# Learned estimates of DFT results (not simulated directly)

Q: What does ML-r2SCAN+rVV10 with HSE06 band edges give for HfN(100) (Fm-3m) on RbSmS2(0001) (R-3m) (remark: this method failed a lab check; 4f levels left out)?
A: The Schottky barrier Φ_n is 2.49 eV.

Q: What does ML-r2SCAN give for a pair of Co_Ge and Ge_Co antisite defects in ZrCoGe in Pnma, no. 62 (charge: 0)?
A: The total energy change on exchanging the positions of two nearby atoms is 2.22 eV.

Q: What does ML-r2SCAN+rVV10 give for the BiOCl(001)–Cu(001) interface (remark: this method failed a lab check)?
A: The separation work is 0.49 J/m2.

Task: estimate the ML-r2SCAN+rVV10 result for Rb3VO3Se in R3c, no. 161 (remark: without LO-TO splitting).
Answer: maximum zone-center phonon frequency (no LO-TO splitting) 876 1/cm

Q: What does ML-r2SCAN+rVV10 give for BaCa2PdPt2 in Pnma?
A: The ΔH_f is -0.83 eV per atom.

Q: What does ML-r2SCAN with HSE06 band edges give for a PdZn contact to AlAs(001) (remark: this method failed a lab check)?
A: The Schottky barrier Φ_n is 0.94 eV.

Task: estimate the ML-HSE06 + spin-orbit coupling result for GaAs0.625P0.375/In0.0625Al0.9375P on GaAs(001) (remark: this method failed a lab check).
Answer: conduction-band edge of the second layer above that of the first layer -0.46 eV

Task: estimate the ML-r2SCAN+U and HSE06 result for BaCuFeO3 in P2/c.
Answer: ε(0) 13.1

Q: What does ML-HSE06 give for a vacant zinc site in Lu2ZnSe4 in Fd-3m, no. 227 (remark: further charges may be stable)?
A: The donor level (0/+1) above E_v is 0.09 eV.

Q: What does ML-r2SCAN+rVV10 give for the Ni2B(112)–Cr(110) interface (remark: this method failed a lab check)?
A: The separation work is 4.43 J/m2.

Task: estimate the ML-r2SCAN, without spin-orbit coupling, over all directions result for KBaAlO3 in Cc, no. 9.
Answer: m_e* 0.46 m0

Q: What does ML-r2SCAN give for ZrNi15Sn4 in P4/mmm, no. 123?
A: The ω_p is 1.85 eV.

Q: What does ML-r2SCAN+rVV10 with HSE06 band edges give for the NiAl(110)–1L SnSe2 interface (remark: this method failed a lab check)?
A: The Schottky barrier Φ_n is 0.36 eV.

Task: estimate the ML-r2SCAN result for a neutral vacant lanthanum site in La2MnZrTe6 in P21/c, no. 14 (La-rich regime).
Answer: formation energy E_f 5.66 eV

Q: What does ML-HSE06 give for K2Li4Cd2Sn4O9 in R-3m, no. 166?
A: The optical dielectric constant is 4.35.

Task: estimate the ML-r2SCAN and r2SCAN+rVV10 result for TlCl3 in C2/m, no. 12.
Answer: ε(0) 7.7

Q: What does ML-r2SCAN+rVV10 give for a PtCoO2(01-12) (R-3m)/GdVO4(110) (I41/amd) stack (remark: this method failed a lab check)?
A: The ideal work of separation (W_sep) is 1.10 J/m2.

Task: estimate the ML-r2SCAN+U result for B2WO6 in P212121, no. 19.
Answer: modulus of rigidity (G) 27.9 GPa

Q: What does ML-r2SCAN give for Y5Co19S12 in P-62m, no. 189?
A: The ΔH_f is -0.77 eV per atom.

Task: estimate the ML-r2SCAN+rVV10 result for a Ta2Si(112) (I4/mcm)/MgO(100) (Fm-3m) stack, coincidence cell 2 (remark: this method failed a lab check).
Answer: ideal work of separation (W_sep) 1.21 J/m2

Q: What does ML-r2SCAN give for the (20-3) facet of Zr6Al2P in C2/m, no. 12?
A: The WF is 3.79 eV.

Task: estimate the ML-r2SCAN+rVV10 with HSE06 band edges result for Au(111) on Ti-ended CaTiO3(010) (orthorhombic perovskite structure).
Answer: Schottky barrier Φ_n 1.00 eV

Task: estimate the ML-r2SCAN+rVV10 with HSE06 band edges result for a nitrogen substitutional on tellurium in HgZn3Te4 in Pmn21, no. 31 (at the allowed chemical potentials that minimize its formation energy) (remark: further charges may be stable).
Answer: formation energy for E_F in the middle of the band gap 2.68 eV

Task: estimate the ML-r2SCAN result for Zr2IrPd5 in Pbam, no. 55.
Answer: estimated band gap E_g 0.00 eV